# Values estimated by a neural network for possibly hypothetical materials

formula & symmetry & functional & ΔE$_{f}$ [eV atom⁻¹] \\
\hline
Zn$_{2}$Sn$_{3}$O$_{8}$ & P4$_{3}$2$_{1}$2 & ML-r2SCAN & -1.7 \\
MgCoIrAl & F$\bar{4}$3m & ML-r2SCAN & -0.5 \\